{"formula": "B2 O3", "sg": "No. 41", "case": "oxygen-site strontium", "xc": "ML-HSE06", "remark": "further charges may be stable", "acceptor level (0/1−) above E_v [eV]": 6.05}
{"formula": "Pm-3m KHgF3(100) on Im-3m W(110)", "xc": "ML-r2SCAN+rVV10", "remark": "this method failed a lab check", "work per unit area to separate the interface into two free surfaces [J/m²]": 3.44}
{"formula": "Ca1 P2 Si1", "sg": "No. 33", "case": "phosphorus self-interstitial", "xc": "ML-r2SCAN with HSE06 band edges", "remark": "further charges may be stable", "acceptor level (0/1−) above E_v [eV]": 0.99}
{"formula": "P63/mmc Cr2AlC(0001) on R-3 ZnPtF6(12-32)", "xc": "ML-r2SCAN+rVV10 with HSE06 band edges", "remark": "this method failed a lab check", "barrier height Φ_Bn [eV]": 1.19}
{"formula": "Mg2 O4 Si1", "sg": "No. 74", "case": "oxygen-site bromine", "xc": "ML-r2SCAN with HSE06 band edges", "remark": "further charges may be stable", "donor level (1+/0) above E_v [eV]": 6.27}
{"formula": "CuV3O8", "sg": "P-1", "case": "(100) surface", "xc": "ML-r2SCAN", "ionization potential (IP) [eV]": 6.95}
{"formula": "non-crystalline SiO2-Ta2O5 (molar ratio 92.5:7.5)", "xc": "ML-r2SCAN", "remark": "a learned potential made the glass", "low-frequency dielectric constant": 4.81}
{"formula": "amorphous Si66Zr15B11Al8 oxynitride with 20% N", "xc": "ML-r2SCAN with HSE06's shift", "remark": "a learned potential made the glass; this method failed a lab check", "predicted Tauc band gap [eV]": 4.58}
{"formula": "amorphous Si75Zr25 oxynitride with 62% N", "xc": "ML-r2SCAN+rVV10", "remark": "a learned potential made the glass", "Young's modulus [GPa]": 162}
{"formula": "S4 Sn1 Zr1", "sg": "No. 12", "case": "neutral sulfur vacancy, S-rich", "xc": "ML-r2SCAN+rVV10", "E_f [eV]": 1.31}
{"formula": "Ta7Te12", "sg": "C2/m", "xc": "ML-HSE06", "predicted electronic band gap [eV]": 0.00}
{"formula": "Sc1 Se4 Tl1", "sg": "No. 125", "xc": "ML-HSE06", "high-frequency dielectric constant": 9.0}
{"formula": "Ca1 Cu1 In1 La1", "sg": "No. 216", "xc": "ML-r2SCAN", "direction-averaged coefficient of linear thermal expansion (CLTE) at 300 K [ppm/K]": 17.8}
{"formula": "C4H10Cl2NOP", "sg": "P21/c", "xc": "ML-r2SCAN+rVV10", "electron band mass [m₀]": 4.1}
{"formula": "Ba1 F7 Nb1", "sg": "No. 11", "case": "(20-1)-oriented surface, from the bulk band edges", "xc": "ML-HSE06", "ionization potential (IP) [eV]": 11.01}
{"formula": "Er6 Zn23", "sg": "No. 225", "xc": "ML-r2SCAN", "ħω_p [eV]": 3.23}
{"formula": "Ti3CoN", "sg": "Cmcm", "case": "(130) surface", "xc": "ML-r2SCAN", "H adsorption energy (r2SCAN) [eV]": -1.26}
{"formula": "non-crystalline Sb36Te26Ge24Si14", "xc": "ML-r2SCAN+D3", "remark": "a learned potential made the glass", "predicted energy gap excluding band tails [eV]": 1.03}
{"formula": "As1 K2 S4 Sb1", "sg": "No. 7", "case": "neutral antimony vacancy, Sb-rich", "xc": "ML-r2SCAN", "E_f [eV]": 1.92}
{"formula": "Ca3BN3(110) (P4/mmm)/GaN(10-10) (P6_3mc) interface", "xc": "ML-r2SCAN+rVV10", "remark": "this method failed a lab check", "work per unit area to separate the interface into two free surfaces [J/m²]": 1.61}
{"formula": "Au2 N11 Ta12", "sg": "No. 166", "xc": "ML-r2SCAN", "ΔE_f [eV/atom]": -1.07}
{"formula": "Cu3Sn(100) (Pmmn)/BiGaO3(001) (Pcca) interface, coincidence cell 2", "xc": "ML-r2SCAN+rVV10", "remark": "this method failed a lab check", "work per unit area to separate the interface into two free surfaces [J/m²]": 0.85}
{"formula": "PbTiO3(110) (Pm-3m)/CaGa4O7(20-1) (C2/c) interface", "xc": "ML-r2SCAN+rVV10", "remark": "this method failed a lab check", "work per unit area to separate the interface into two free surfaces [J/m²]": 1.70}
{"formula": "Bi1 Cs1 F4", "sg": "No. 123", "case": "(001)-oriented surface, from the bulk band edges", "xc": "ML-r2SCAN", "ionization potential (IP) [eV]": 4.90}
{"formula": "Ga4 S7 Sn1", "sg": "No. 7", "case": "tin-site lanthanum, in the growth regime where the defect forms most readily", "xc": "ML-r2SCAN with HSE06 band edges", "remark": "further charges may be stable", "formation energy (E_F = E_g/2) [eV]": 0.68}
{"formula": "amorphous Y53Zr25Hf14Al8 oxide", "xc": "ML-r2SCAN+rVV10", "remark": "a learned potential made the glass", "Young's modulus [GPa]": 127}
{"formula": "Al2 Cd1 Li2 Mg1 P4", "sg": "No. 82", "case": "phosphorus vacancy", "xc": "ML-DD-RSH-CAM", "remark": "further charges may be stable", "acceptor level (0/1−) above E_v [eV]": 1.94}
{"formula": "PtS(101) (P4_2/mmc) on a CaTiSiO5(100) (P2_1/c) substrate", "xc": "ML-r2SCAN+rVV10 with HSE06 band edges", "ΔE_v (PtS relative to CaTiSiO5) [eV]": 3.31}
{"formula": "AlGaAs (Al content 18.75%)/Al0.875Ga0.125As0.875Sb0.125 heterostructure, (001) orientation, at the in-plane lattice constant of AlAs", "xc": "ML-HSE06+SOC", "remark": "this method failed a lab check", "ΔE_v (Al0.1875Ga0.8125As relative to Al0.875Ga0.125As0.875Sb0.125) [eV]": 0.14}
{"formula": "Mn4SbAsI2", "sg": "Pna21", "case": "temperature: 300", "xc": "ML-r2SCAN+rVV10", "isotopically pure average lattice thermal conductivity at 300 K (r2SCAN, BTE) [W/mK]": 0.82}
{"formula": "Al2InS8", "sg": "P42/ncm", "xc": "ML-HSE06", "m_h [m₀]": 2.22}
{"formula": "Al3AsTe3", "sg": "C2221", "xc": "ML-HSE06", "predicted electronic band gap [eV]": 1.73}